Learned estimates of DFT results:

ML-r²SCAN, averaged at 300 K, over all directions predicts that Ga5Lu3O12 garnet has a mean hole mass of 6 mₑ.

ML-r²SCAN+rVV10 predicts that In2NpNaBr3Cl3 (C2/m, no. 12) has a hole mass of 17 m_e.

ML-r²SCAN+rVV10 predicts that C6H14S2Te (Ama2, no. 40) has a hole mass of 4 m_e.

ML-DFT-r2SCAN gives the zinc cobalt oxide Zn3CoO4 (Pmn2_1, no. 31) a hole mass of 4 m_e.